Neural-network predictions for materials that may not exist (not simulated directly)

ML-r²SCAN predicts that ScZrO (space group C2/c) has a width of hyperbolic range of 0.00 eV.

ML-r²SCAN predicts that CuPt₃Zn₄ (space group R3̄m) has a width of hyperbolic range of 0.00 eV.

ML-r²SCAN gives Hf3Ni4Co (space group R-3m) a width of hyperbolic range of 0.00 eV.

ML-r²SCAN gives Fe₄NbPd₂ (space group P4₂/mnm) a width of hyperbolic range of 0.00 eV.